# A fitted model's guesses for materials that may not exist (not first-principles results)

Au4Sb3V [I4/mmm]; ML-DFT-r2SCAN; predicted band gap: 0.00 eV
monolayer WSSe (Se side down) on IrTe2; ML-r²SCAN+rVV10; unrelaxed work of separation: 0.31 J/m²
MgO5Pb2 [Cmcm]; ML-DFT-r2SCAN; bulk modulus: 118 GPa
Si/GaAs interface, coherently strained to (001)-oriented GaAs; ML-HSE06 with spin–orbit coupling (remark: this method failed a lab check); electron barrier from the first layer into the second: 0.62 eV
Bi5Te4Se [Fmm2]; ML-r²SCAN+rVV10; bulk modulus: 36.5 GPa
Rb3Cu3Sn4I6Br11 [C2]; ML-r²SCAN+rVV10; energy of formation: -0.88 eV/atom
Sr7InSnSe6S4 [P-1]; ML-r²SCAN+rVV10; bulk modulus: 44.1 GPa
glassy Ba7H3 (1.706 g/cm3); ML-DFT-r2SCAN (remark: a learned potential made the glass); static dielectric constant: 14.3
Ba3O14P2Pd3Te [P321]; ML-r²SCAN+U and HSE06; static permittivity: 10.7
Ba3In2O6(001) [I4/mmm] with a GaSb(100) [F-43m] overlayer; ML-r²SCAN+rVV10 (remark: this method failed a lab check); work of separation: 0.91 J/m²
HgWO4 [C2/c], neutral W vacancy, W-rich; ML-DFT-r2SCAN; defect formation energy: 12.96 eV
CaIr8Sr3 [R3m]; ML-DFT-r2SCAN; predicted band gap: 0.00 eV
VCo5Ni6 [Immm]; ML-DFT-r2SCAN; plasma frequency: 3.95 eV
BaO2H2(001) [P21/c] on top of Nd2S3(101) [Pnma]; ML-r²SCAN+rVV10 with HSE06 band edges (remark: 4f levels left out); valence offset (film less substrate): -2.16 eV
crystalline Zn3Ir on amorphous ZrO2 with 4.5 O/nm² between them; ML-DFT-r2SCAN (remark: a learned potential made the glass; this method failed a lab check); effective work function: 4.71 eV
Ir3Ni2Ru4 [C2/m]; ML-DFT-r2SCAN; energy of formation: 0.04 eV/atom
glassy Te-Ge-In-Ag (20 at.% Ge, 10 at.% In and 2 at.% Ag, balance Te); ML-r²SCAN+rVV10 (remark: a learned potential made the glass); formation energy: -0.02 eV/atom
FeCoRhPt [I-4m2]; ML-DFT-r2SCAN; plasma frequency: 5.75 eV
Bi3O6Sc [R-3], N_O, growth conditions most conducive to defect formation; ML-r²SCAN with HSE06 band edges (remark: further charges may be stable); formation energy with Fermi level in mid gap: 2.60 eV
Ge2Nb2Si2TaZr [P-42m]; ML-DFT-r2SCAN; predicted band gap: 0.00 eV
amorphous In28Ge34Ga12Se26; ML-r²SCAN with HSE06's shift (remark: a learned potential made the glass; this method failed a lab check); predicted Tauc gap: 0.39 eV
F2In [Pbcn]; ML-r²SCAN+U; hole mass: 2.20 m_e
yttrium monotelluride [P1], (111) facet; ML-DFT-r2SCAN; adsorption energy of S by r2SCAN: -3.30 eV
Ba2Ge2O8V [P4bm]; ML-DFT-HSE06; electronic permittivity: 3.18
CuAu(110) [P4/mmm]/SrN2O6(100) [Pa-3] interface; ML-r²SCAN+rVV10 with HSE06 band edges (remark: this method failed a lab check); electron barrier: 0.86 eV
face-centered cubic rhodium metal, Si as a dilute alloying solute; ML-DFT-r2SCAN; heat of solution from its element: -1.57 eV
Ba4Na4Sb2Te9 [Pbam], (100) surface; ML-DFT-r2SCAN; ionization energy: 4.42 eV
amorphous Sb33Ge16S51; ML-r²SCAN+rVV10 (remark: a learned potential made the glass); density: 4.08 g/cm³
O5TaV [P4/n], (101) facet, from the bulk band edges; ML-DFT-r2SCAN; ionization energy: 8.90 eV
MgF2 [P-62m], interstitial F; ML-DD-RSH-CAM (remark: further charges may be stable); transition level above valence band (+1/0): 2.71 eV
Cu2Cr2GeO6 [C2/m]; ML-r²SCAN+U+rVV10; predicted band gap: 2.31 eV
InO6RhTe [C2], F_O, growth conditions most conducive to defect formation; ML-r²SCAN with HSE06 band edges (remark: further charges may be stable); formation energy with Fermi level in mid gap: 0.62 eV